Estimates for ideal, clean interfaces

Cmcm ScGe(111) on Pm-3m MgPd(100) by surrogate r2SCAN+rVV10 → interfacial work of separation 2.7 J/m^2
fcc copper(100) grown on β-Ba2TiO4(10-1) by surrogate r2SCAN+rVV10 (remark: this method failed a lab check: work of separation) → interfacial work of separation 1.13 J/m^2
cubic Cu3Au(111) grown on orthorhombic germanium difluoride (101) by surrogate r2SCAN+rVV10 (remark: this method failed a lab check: work of separation) → interfacial work of separation 0.69 J/m^2
cubic cobalt monosilicide (110) grown on fcc rhodium(100) by surrogate r2SCAN+rVV10 → interfacial work of separation 4.41 J/m^2
Cmcm ZrSi2(010) on Fm-3m CdO(100) by surrogate r2SCAN+rVV10 (remark: this method failed a lab check: work of separation) → interfacial work of separation 2.67 J/m^2
P4/nmm InBi(001) on Fm-3m BaTe(100) by surrogate r2SCAN+rVV10 (remark: this method failed a lab check: work of separation) → interfacial work of separation 0.39 J/m^2
cubic YZn(110) grown on cubic silver hexafluoroantimonate (110) by surrogate r2SCAN+rVV10 (remark: this method failed a lab check: work of separation) → interfacial work of separation 4.62 J/m^2
Pnma PtGe(001) on P63/mmc Tm(0001) by surrogate r2SCAN+rVV10 → interfacial work of separation 3.84 J/m^2
Cmcm YSi(111) on F-43m CdTe(110) by surrogate r2SCAN+rVV10 (remark: this method failed a lab check: work of separation) → interfacial work of separation 0.93 J/m^2
fcc copper(100) grown on stannite silver zinc tin sulfide (001) by surrogate r2SCAN+rVV10 (remark: this method failed a lab check: work of separation) → interfacial work of separation 1.33 J/m^2
hexagonal zirconium(0001) grown on tetragonal Zr3Te(101) by surrogate r2SCAN+rVV10 → interfacial work of separation 2.93 J/m^2
rhombohedral RbErS2(10-14) grown on tetragonal InGaAs2(112) [zincblende (110)] by surrogate r2SCAN+rVV10 → interfacial work of separation 0.54 J/m^2
Fd-3m HfMo2(111) on P4/mmm MnPt(110) by surrogate r2SCAN+rVV10 → interfacial work of separation 4.35 J/m^2
trigonal MgAl2C2(0001) grown on rocksaline MgMoN2(0001) by surrogate r2SCAN+rVV10 → interfacial work of separation 1.27 J/m^2
hexagonal magnesium diboride (0001) grown on cubic Cu3Au(111) by surrogate r2SCAN+rVV10 → interfacial work of separation 3.51 J/m^2
L21 Co2MnAl(111) grown on tetragonal Nb4O5(201) by surrogate r2SCAN+rVV10 → interfacial work of separation 2.99 J/m^2
hexagonal yttrium diboride (11-20) grown on orthorhombic niobium monoboride (001) by surrogate r2SCAN+rVV10 → interfacial work of separation 3.56 J/m^2
cubic niobium-tin(111) grown on monoclinic PbTi3O7(101) by surrogate r2SCAN+rVV10 (remark: this method failed a lab check: work of separation) → interfacial work of separation 1.89 J/m^2
tetragonal CuAu(101) grown on orthorhombic dicobalt silicide (001) by surrogate r2SCAN+rVV10 → interfacial work of separation 2.83 J/m^2
half-Heusler yttrium platinum antimonide (100) grown on cubic strontium telluride (100) by surrogate r2SCAN+rVV10 → interfacial work of separation 1.25 J/m^2
cubic calcium(110) grown on cubic SrPd2(111) by surrogate r2SCAN+rVV10 → interfacial work of separation 1.83 J/m^2
hexagonal PtSb(10-10) grown on tetragonal scandium vanadate (101) by surrogate r2SCAN+rVV10 (remark: this method failed a lab check: work of separation) → interfacial work of separation 0.47 J/m^2
WC-type molybdenum phosphide (10-10) grown on tetragonal niobium phosphide (001) by surrogate r2SCAN+rVV10 → interfacial work of separation 5.21 J/m^2
tetragonal tungsten disilicide (001) grown on tetragonal barium tungstate (001) by surrogate r2SCAN+rVV10 (remark: this method failed a lab check: work of separation) → interfacial work of separation 1.1 J/m^2
beryllium(0001) coating on B-terminated hafnium diboride (0001) (aluminium diboride structure) by surrogate r2SCAN+rVV10 (remark: this method has passed no lab check, and failed one on pairs that react) → interfacial work of separation 3.88 J/m^2
I4/mcm Ni2B(101) on P63/mmc RhTe(10-10) by surrogate r2SCAN+rVV10 → interfacial work of separation 2.27 J/m^2
fcc actinium(100) grown on tetragonal iron palladium (001) by surrogate r2SCAN+rVV10 → interfacial work of separation 3.08 J/m^2
β-W(110) grown on tetragonal zirconia(100) by surrogate r2SCAN+rVV10 (remark: this method failed a lab check: work of separation) → interfacial work of separation 2.62 J/m^2
rhombohedral sodium bismuthate (0001) grown on tetragonal nickel fluoride (101) by surrogate r2SCAN+rVV10 → interfacial work of separation 0.5 J/m^2
C2/c BiVO4(010) on C2/c LuNbO4(010) by surrogate r2SCAN+rVV10 → interfacial work of separation 1.56 J/m^2
Fddd TiSi2(001) on P42/mnm IrO2(110) by surrogate r2SCAN+rVV10 → interfacial work of separation 3.68 J/m^2
zinc(0001) coating on Sr-terminated strontium zirconate (010) (orthorhombic perovskite structure) by surrogate r2SCAN+rVV10 (remark: this method failed a lab check: a work of adhesion's change between two substrates) → interfacial work of separation 0.92 J/m^2